A fitted model's guesses for materials that may not exist

When a (10-12) slab of hexagonal Ru-Ir compound Ru₄Ir₃ (space group #176) is calculated with ML-RPBE, the adsorption energy of N by RPBE is -0.8 eV.
When a (100) slab of monoclinic tin germanide SnGe₂ (space group #12) is calculated with ML-RPBE, the adsorption energy of OH by RPBE is -0.1 eV.
When the (001) surface of W2Nb3 (space group I4/mmm) is calculated with ML-RPBE, the adsorption energy of H by RPBE is -0.7 eV.
We ran an ML model of the study of adsorption in HSE06+D4 (starting from r2SCAN's structures) on a (211) slab of orthorhombic calcium yttrium boride Ca₂YB₂ (space group #71) and found that its adsorption energy of H by HSE06+D4 is -1.1 eV.
We ran ML-RPBE on the (21-30) surface of Ti2NbV3BiSb2 (space group P63/m) and found that its adsorption energy of OH by RPBE is -2.0 eV.
We ran ML-RPBE on a (10-1) slab of monoclinic titanium chromium manganese arsenide TiCr₂Mn₂As₄ (space group #12) and found that its adsorption energy of CO by RPBE is -1.2 eV.
We ran an ML model of the study of adsorption in HSE06+D4 (starting from r2SCAN's structures) on a (114) slab of tetragonal neptunium sulfide Np₃S (space group #82) and found that its adsorption energy of S by HSE06+D4 is -3.2 eV.
When a (100) slab of cubic Mn-Rh-Bi compound Mn₂Rh₃Bi₂ (space group #199) is calculated with an ML model of the study of adsorption in HSE06+D4 (starting from r2SCAN's structures), the adsorption energy of H by HSE06+D4 is -0.5 eV.
When the (102) surface of SrZnAl2S5 (space group P21) is calculated with ML-r²SCAN, the adsorption energy of O by r2SCAN is 0.8 eV.
When a (112) slab of tetragonal Hf-Fe-In compound Hf₂FeIn (space group #123) is calculated with ML-r²SCAN, the adsorption energy of H by r2SCAN is -1.1 eV.
We ran ML-RPBE on a (11-20) slab of hexagonal erbium nickel germanide Er₂Ni₁₂Ge₇ (space group #174) and found that its adsorption energy of Cl by RPBE is -1.8 eV.
When a (001) slab of tetragonal Nb₄CoGe₅Sb₅ (space group #129) is calculated with ML-RPBE, the adsorption energy of H by RPBE is 0.1 eV.